Surrogate-model predictions for possibly hypothetical materials (not first-principles results)

Q: What does an ML model of a dielectric-dependent hybrid + spin-orbit coupling give for the interface of β-(Al$_x$In$_{1-x}$)$_2$O$_3$ (x = 0.75) with β-Al$_{1.25}$In$_{0.25}$Ga$_{0.5}$O$_3$ grown on β-Al$_{0.5}$Ga$_{1.5}$O$_3$(010) (remark: this method failed a lab check)?
A: The electron barrier from β-Al$_{1.5}$In$_{0.5}$O$_3$ into β-Al$_{1.25}$In$_{0.25}$Ga$_{0.5}$O$_3$ is -0.04 eV.

Q: What does ML-r2SCAN give for amorphous Sb85Sr15 oxynitride with 15% N (remark: a learned potential made the glass)?
A: The predicted band gap including tail states is 2.29 eV.

Task: estimate the ML-r²SCAN+rVV10 result for a (3 0 1)-oriented surface of EuFe$_4$Sb$_{12}$ in Im$\bar{3}$.
Answer: E$_{vac}$ − E$_F$ 4.45 eV

Q: What does ML-r²SCAN+rVV10 give for Pm-3m Ni3Si(110) on P213 RuSi(100) (remark: this method failed a lab check)?
A: The work of separation (WoS) is 4.79 J/m².